formula & space group & functional & imaginary dielectric function ε$_2$ (interband only) at 5 eV \\
\hline
Sr$_{10}$Mg$_3$In$_{14}$Cu$_2$ & Immm, orthorhombic & ML-DFT (r2SCAN) & 3.6 \\
La$_6$Mg$_7$Cu$_5$Au$_2$ & Pmn2$_1$, orthorhombic & ML-DFT (r2SCAN) & 5.5 \\
La$_{19}$In$_{29}$Cu$_7$Pt$_9$ & C2/m, monoclinic & ML-DFT (r2SCAN) & 7.5 \\
Ta7Hf9 & Pm-3m & ML-DFT (r2SCAN) & 12 \\